Neural-network predictions

Task: estimate the ML-DD-r²SCANH result for monoclinic DyKSiS4 (space group P2_1, no. 4) (remark: 4f levels left out).
Answer: bandgap difference (lowest direct − fundamental, DD-r2SCANH) 0.112 eV

Task: estimate the ML-DD-r²SCANH with spin-orbit coupling result for Fr2SrBePdS4 (space group P1).
Answer: bandgap difference (lowest direct − fundamental, DD-r2SCANH) 0.195 eV